Predictions of a model fitted to DFT for possibly hypothetical materials.

Tl3VGa3As3O16 in P2/m | ML-r²SCAN | direction-averaged coefficient of linear thermal expansion (CLTE) at room temperature 12.1 ppm/K
ZrTiGe2 in Pmn21 | ML-r²SCAN | direction-averaged coefficient of linear thermal expansion (CLTE) at room temperature 9.6 ppm/K
BaYCd2Ga3Sn2 in Pmn21 | ML-r²SCAN | direction-averaged coefficient of linear thermal expansion (CLTE) at room temperature 18.0 ppm/K
Cd2MgTeO6 in P-1 | ML-r2SCAN, quasi-harmonic to first order | mean linear thermal expansion coefficient at room temperature from r2SCAN 8.1 ppm/K
La3WSi6O18 in P3 | ML-r²SCAN | direction-averaged coefficient of linear thermal expansion (CLTE) at room temperature 4.6 ppm/K
Y4Rh2Pd in I4/mmm | ML-r2SCAN, quasi-harmonic to first order | mean linear thermal expansion coefficient at room temperature from r2SCAN 10.2 ppm/K
Fr2SiP2 in Ibam | ML-r2SCAN+rVV10, quasi-harmonic to first order | mean linear thermal expansion coefficient at room temperature from r2SCAN 20.7 ppm/K
HfW3 in Fm-3m | ML-r²SCAN | direction-averaged coefficient of linear thermal expansion (CLTE) at room temperature 5.2 ppm/K
TiPdP in P-62m | ML-r²SCAN | direction-averaged coefficient of linear thermal expansion (CLTE) at room temperature 11.3 ppm/K
Nd2BeC2 in I4/mmm | ML-r2SCAN, quasi-harmonic to first order | mean linear thermal expansion coefficient at room temperature from r2SCAN 7.4 ppm/K
Ni3Pd in P4/mmm | ML-r²SCAN | direction-averaged coefficient of linear thermal expansion (CLTE) at room temperature 12.5 ppm/K
SrIr6Be4 in P6/mmm | ML-r2SCAN, quasi-harmonic to first order | mean linear thermal expansion coefficient at room temperature from r2SCAN 7.4 ppm/K
Sc10In3Si2Hg2P3 in P-6m2 | ML-r2SCAN, quasi-harmonic to first order | mean linear thermal expansion coefficient at room temperature from r2SCAN 11.8 ppm/K
Ti3Tc2Al in Fd-3m | ML-r²SCAN | direction-averaged coefficient of linear thermal expansion (CLTE) at room temperature 7.2 ppm/K
Fe5Bi4 in I4/m | ML-r²SCAN | direction-averaged coefficient of linear thermal expansion (CLTE) at room temperature 17.1 ppm/K
LaYNi4P4 in I4/mmm | ML-r2SCAN, quasi-harmonic to first order | mean linear thermal expansion coefficient at room temperature from r2SCAN 11.9 ppm/K